Rough figures, taken from calculations and perturbed at random

approximate HSE run on SiC in F-43m, Ge migration by the interstitial mechanism, 3C, charge +4 finished: three-dimensional migration energy = 4.17 eV
approximate HSE run on monoclinic gallium(III) oxide, pair made of Si incorporated on the Ga sublattice and H at an interstitial site finished: transition level (2+/0) above Ev = 3.62 eV
approximate HSE run on o-hafnia in Pca2₁, No. 29, pair made of Mg incorporated on the Hf sublattice and Y incorporated on the Hf sublattice finished: transition level (−/3−) above Ev = 1.45 eV
approximate HSE run on cubic boron nitride, pair made of C incorporated on the N sublattice and a N monovacancy (remark: C_N–v_N can rearrange into a lower defect; v_N can rearrange into a lower defect) finished: binding energy of the complex (EF at the CBM, positive if bound) = -0.98 eV
approximate HSE run on bixbyite yttria, interstitial Ga (Gaᵢ) diffusion, 1+ charge state finished: three-dimensional migration energy = 0.57 eV
approximate HSE run on alpha-quartz silicon dioxide in P3₂21, No. 154, pair made of C incorporated on the Si sublattice and Mg incorporated on the Si sublattice (remark: C_Si–Mg_Si can rearrange into a lower defect; the host may rearrange around Mg_Si(0)) finished: binding energy of the complex ((C_Si–Mg_Si)× formed from C_Si× + Mg_Si×, positive if bound) = 1.64 eV
approximate HSE run on theta-aluminum oxide in C2/m, No. 12, pair made of F incorporated on the O sublattice and an O monovacancy finished: binding energy of the complex ((F_O–V_O)••• formed from F_O• + V_O••, positive if bound) = -0.51 eV
approximate HSE run on m-zirconium dioxide, pair made of Ta incorporated on the Zr sublattice and a Zr monovacancy (remark: v_Zr can rearrange into a lower defect) finished: binding energy of the complex (EF at midgap, positive if bound) = 1.1 eV
approximate HSE run on hexagonal gallium(III) nitride, pair made of As incorporated on the N sublattice and Be incorporated on the Ga sublattice (remark: As_N–Be_Ga can rearrange into a lower defect) finished: binding energy of the complex (neutral defects, positive if bound) = 1.29 eV
approximate HSE run on 2H-aluminum nitride, pair made of Si incorporated on the Al sublattice and a N monovacancy finished: binding energy of the complex (neutral defects, positive if bound) = 1.94 eV
approximate HSE run on ordered Hf₀.₅Zr₀.₅O₂ in Pc, No. 7, pair made of Si incorporated on the Hf sublattice and Ta incorporated on the Hf sublattice, atomically ordered alloy finished: double donor level (2+/+) above Ev = 1.03 eV
approximate HSE run on C in Fd-3m, As on C's site next to O on C's site (remark: As_C–O_C(0) has rearranged away from the named sites) finished: binding energy of the complex ((As_C–O_C)× formed from As_C• + O_C′, positive if bound) = 3.68 eV
approximate HSE run on ZrSiO4 in I41/amd, La on Zr's site next to La on Zr's site finished: binding energy of the complex ((La_Zr–La_Zr)′′ formed from La_Zr′ + La_Zr′, positive if bound) = -0.44 eV
approximate HSE run on ZB gallium(III) arsenide, pair made of Cu incorporated on the Ga sublattice and Mg incorporated on the Ga sublattice finished: triple acceptor level (2−/3−) above Ev = 1.21 eV
approximate HSE run on beta-silicon nitride in P6₃/m, No. 176, pair made of Al incorporated on the Si sublattice and B incorporated on the Si sublattice finished: double acceptor level (−/2−) above Ev = 1.91 eV
approximate HSE run on diamond cubic silicon in Fd-3m, No. 227, pair made of a substitutional Au atom and F at an interstitial site finished: binding energy of the complex (EF at the VBM, positive if bound) = 0.39 eV